These calculated values have been blurred a little, so none is exact

We ran approximate HSE06 on F on O's site next to Ti on Al's site in alpha-Al2O3 (R-3c) and found that its double donor level (2+/+) above E$_v$ is 3.83 eV.
When the Ge$_\text{C}$–Va$_\text{C}$ center in diamond (carbon) is calculated with approximate HSE06, the double acceptor level (-/2-) above E$_v$ is 2.74 eV.
When O vacancy in rutile TiO2 (P42/mnm) is calculated with approximate HSE06 (remark: sensitive to the host's soft mode), the double donor level (2+/+) above E$_v$ is 2.49 eV.
When Al on Zr's site next to Sc on Zr's site in monoclinic ZrO2 (P21/c) is calculated with approximate HSE06 (remark: the host may rearrange around Al_Zr–Sc_Zr(0)), the transition level (0/2-) above E$_v$ is 1.74 eV.
We ran approximate HSE06 on the In$_\text{Hf}$–Va$_\text{O}$ center in baddeleyite-type hafnium oxide and found that its double acceptor level (-/2-) above E$_v$ is 5.54 eV.
When a pair made of a Si-on-C antisite and vanadium substituting for Si in 4H-silicon carbide (P6$_3$mc, No. 186) is calculated with approximate HSE06, the triple donor level (3+/2+) above E$_v$ is 0.53 eV.
When the O$_\text{As}$–H$_\text{i}$ center in gallium arsenide (GaAs) is calculated with approximate HSE06, the transition level (2+/0) above E$_v$ is 0.46 eV.
We ran approximate HSE06 on H$_\text{i}$ in cuprite (cuprous oxide) (remark: the host may rearrange around H_i(-1)) and found that its acceptor level (0/-) above E$_v$ is 1.42 eV.
When the As$_\text{Ge}$–Va$_\text{Ge}$ center in germanium (Ge) is calculated with approximate HSE06, the double acceptor level (-/2-) above E$_v$ is 0.19 eV.
When the Sr$_\text{La}$–Va$_\text{La}$ center in A-lanthanum oxide is calculated with approximate HSE06 (remark: the host may rearrange around Sr_La–v_La(-2)), the transition level (2-/4-) above E$_v$ is 1.61 eV.
When the As$_\text{N}$–B$_\text{Ga}$ center in gallium nitride (GaN) is calculated with approximate HSE06 (remark: As_N–B_Ga(+4) may not be converged), the transition level (4+/2+) above E$_v$ is 0.26 eV.
We ran approximate HSE06 on the Ag$_\text{Si}$–H$_\text{i}$ center in silicon (Si) and found that its donor level (+/0) above E$_v$ is 0.26 eV.
We ran approximate HSE06 on the B$_\text{N}$–H$_\text{i}$ center in h-boron nitride and found that its acceptor level (0/-) above E$_v$ is 2.57 eV.
We ran approximate HSE06 on the Zr$_\text{Al}$–Va$_\text{N}$ center in aluminum nitride (AlN) (remark: Zr_Al–v_N(+4) may not be converged; at or just beyond a band edge in HSE06) and found that its transition level (4+/3+) above E$_v$ is -0.23 eV.
When the Hf$_\text{Si}$–Hf$_\text{Si}$ center in low quartz (silica) is calculated with approximate HSE06, the acceptor level (0/-) above E$_v$ is 7.13 eV.
When the F$_\text{S}$–W$_\text{Mo}$ center in molybdenite (molybdenum disulfide) (P6$_3$/mmc, No. 194) is calculated with approximate HSE06, the donor level (+/0) above E$_v$ is 0.32 eV.